Estimates for ideal, clean interfaces

- Fe2B (001) [I4/mcm]/YH2 (110) [Fm-3m] stack: ML-r2SCAN+rVV10 work of separation 2.6 J/m²
- Pm-3m TiRu(110) on I-4 ZnAl2Se4(001): ML-r2SCAN+rVV10 (remark: this method failed a lab check: work of separation) work of separation 2.1 J/m²
- Pm-3m HoRh(110) on P6/mmm BaAg5(10-10): ML-r2SCAN+rVV10 work of separation 1.9 J/m²
- CuAu3 (100) [Pm-3m]/Ba2TiO4 (001) [P21/c] stack: ML-r2SCAN+rVV10 (remark: this method failed a lab check: work of separation) work of separation 0.8 J/m²
- Zn (0001)/VSi2 (0001) (C40 structure): ML-r2SCAN+rVV10 (remark: this method has passed no lab check, and failed one on pairs that react) work of separation 1.9 J/m²
- ZnSe (100) [F-43m]/LaInO3 (100) [Pnma] stack: ML-r2SCAN+rVV10 work of separation 0.9 J/m²
- TiSi2 (010) [Cmcm]/TiSi (110) [Pnma] stack: ML-r2SCAN+rVV10 work of separation 3 J/m²
- I4/mmm Gd2BiO2(001) on C2/m Pt3Si(11-1): ML-r2SCAN+rVV10 work of separation 3.1 J/m²
- Ir (111) [Fm-3m]/Pd7Se4 (010) [P21212] stack: ML-r2SCAN+rVV10 work of separation 2.8 J/m²
- MoSi2 (110) [I4/mmm]/TiSe2 (0001) [P-3m1] stack: ML-r2SCAN+rVV10 work of separation 1 J/m²
- Mg (0001)/NbC (110) (rock salt structure): ML-r2SCAN+rVV10 (remark: this method has passed no lab check, and failed one on pairs that react) work of separation 2.8 J/m²
- P6322 Ni3N(10-11) on P42/mnm TiO2(100): ML-r2SCAN+rVV10 (remark: this method failed a lab check: work of separation) work of separation 1.7 J/m²